Machine-learning estimates, not calculations

formula & theory & work of separation W$_{sep}$ [J/m²] \\
\hline
P4/mmm CuAu(101) on Cmcm TiSi2(010) & estimated r2SCAN+rVV10 & 2.86 \\
ZnAl$_2$O$_4$(100) with a PrOCl(001) overlayer & estimated r2SCAN+rVV10 & 1.5 \\
Ni(100) with a Ti$_9$Se$_2$(010) overlayer & estimated r2SCAN+rVV10 & 3.89 \\
Bi$_2$GeO$_5$(100) with a SrWO$_4$(001) overlayer & estimated r2SCAN+rVV10 & 1.08 \\